We used a machine-learned model to estimate what the named method would give for every value below; these are not calculations or measurements. Some random noise has been added.

If you need the pairing energy (isolated neutral defects minus neutral pair, positive if bound) for the Pd_Al substitutional defect as a nearest neighbour of P at a site normally held by O in θ-Al2O3, surrogate HSE06 gives 1.5 eV.
Note that the surrogate HSE06 complex binding energy (sum of the two neutral formation energies minus that of the neutral pair) for a pair of adjacent defects in zinc-blende InP comprising Bi on the P sublattice and the Au-on-In substitution is about 0.8 eV.
At the surrogate HSE06 level, the pair stabilization energy (energy saved by combining two neutral defects into a neutral complex) for an interstitial Al atom immediately neighbouring a vacancy on the La sublattice in rhombohedral LaAlO3 is 10.1 eV.
In this work, the pairwise binding energy for one N atom in an interstitial position in the first coordination shell of the Zr interstitial in bixbyite Sc2O3 (remark: all defects neutral) at the surrogate HSE06 level is 5.5 eV.
For the binding energy (separated minus paired, all defects neutral) for the nearest-neighbour configuration of Hf substituting for In and the Te_P substitutional defect in zinc-blende InP, the surrogate HSE06 value is 0.2 eV.
For the pair binding strength (energy by which the neutral pair lies below its separate neutral constituents) of vanadium at a site normally held by Ce as a nearest neighbour of the Bi_O substitutional defect in CeO2, surrogate HSE06 yields 5.41 eV.
For one Sc atom in place of a host Mg atom and the H_i defect on neighbouring sites in MgO (Fm-3m), we find the surrogate HSE06 pair binding strength (energy by which the neutral pair lies below its separate neutral constituents) to be about 2.5 eV.
Modelling Ni at an interstitial site directly beside one Sc atom in place of a host Al atom in LaAlO3 with surrogate HSE06, one finds that the neutral-pair binding energy is 0.58 eV.
